Rough figures, taken from calculations and perturbed at random.

System: Al on Hf's site next to Ta on Hf's site in monoclinic HfO2 (P21/c); functional: approximate hybrid DFT (HSE06); pair binding energy (neutral defects, isolated defects minus complex): 3.82 eV.
Here the conduction band step from InSb to In$_{0.9375}$Ga$_{0.0625}$As$_{0.125}$Sb$_{0.875}$ for InSb/In0.9375Ga0.0625As0.125Sb0.875 on InAs0.125Sb0.875(001) (remark: a layer has next to no gap) is given by approximate HSE06 + SOC as about 0.01 eV.
For S in place of Ge or Si at the interface of Ge on Si(001) (1.69×10¹⁴ per cm²), the dopant segregation energy (interface minus Ge bulk) at the approximate hybrid DFT (HSE06) level of theory is about -0.1 eV.
For a pair made of substitutional Au and vanadium in an interstitial position in diamond cubic elemental silicon (Fd$\bar{3}$m), the pair binding energy ($\mathrm{Au_{Si}}^{×}$ + $\mathrm{vanadium_{i}}^{•}$ -> ($\mathrm{Au_{Si}}$–$\mathrm{vanadium_{i}}$)$^{•}$, isolated defects minus complex) at the approximate hybrid DFT (HSE06) level of theory is 1.4 eV.
In the case of Pca21 ZrO2(110) on R-3c IrF3(10-14), the conduction band step from IrF$_{3}$ to ZrO$_{2}$ from approximate r2SCAN+rVV10 with HSE06 band edges is about 1.14 eV.
With approximate PBE0, the pair binding energy ($\mathrm{Lu_{Hf}}^{×}$ + $\mathrm{Si_{Hf}}^{•}$ -> ($\mathrm{Lu_{Hf}}$–$\mathrm{Si_{Hf}}$)$^{•}$, isolated defects minus complex) for a pair made of a Lu-on-Hf substitution and a Si-on-Hf substitution in monoclinic hafnium(IV) oxide (P2$_{1}$/c) (remark: the host may rearrange around Lu_Hf–Si_Hf(+1)) is 0.71 eV.
What does approximate DFT (r2SCAN) give for the dopant segregation energy (interface minus Ge bulk) of interstitial Cl at the GaAs/Ge(110) interface (impurity sheet density 1.46×10¹⁴ cm⁻²)? -0.4 eV.
When the PtS$_{2}$/Mo$_{0.5}$W$_{0.5}$Te$_{2}$ vdW heterojunction (remark: this method failed a lab check: barrier for holes) is treated with approximate r2SCAN+rVV10 with HSE06 band edges, the valence band step from PtS$_{2}$ to Mo$_{0.5}$W$_{0.5}$Te$_{2}$ is about 2.0 eV.
With the approximate PBE0 functional, the E(3-/2-) - E$_{VBM}$ for Ca on Hf's site next to a vacancy of O in monoclinic HfO2 (P21/c) (remark: at or just beyond a band edge in HSE06) works out to about 6.00 eV.
We consider a Σ3(112) grain boundary in Rh with B at interstitial site 1, for which the approximate DFT (r2SCAN) segregation energy per point defect is about -1.13 eV.
In the case of F on O's site next to F on O's site in monoclinic ZrO2 (P21/c) (remark: at or just beyond a band edge in HSE06), the E(-/0) - E$_{VBM}$ from approximate hybrid DFT (HSE06) is 4.59 eV.
Applied to Sn replacing Al, Ga or In at the interface of In$_{0.5}$Al$_{0.5}$As grown on (001) In$_{0.5}$Ga$_{0.5}$As (impurity sheet density 1.44×10¹⁴ cm⁻²), approximate hybrid DFT (HSE06) gives the E(solute at interface) − E(solute in bulk In$_{0.5}$Ga$_{0.5}$As) as about 0.11 eV.
